Learned estimates of DFT results for possibly hypothetical materials (not first-principles results)

compound; space group; theory; hydrostatic bulk modulus [GPa]
La2YScBi4; P2/m; ML-r²SCAN+rVV10; 57